Estimates for ideal, clean interfaces

With surrogate r2SCAN+rVV10, we obtain for Pm-3m AuZn(100) on P21/c TaON(11-1) (remark: this method failed a lab check: work of separation) an interfacial work of separation of 1.5 J/m2.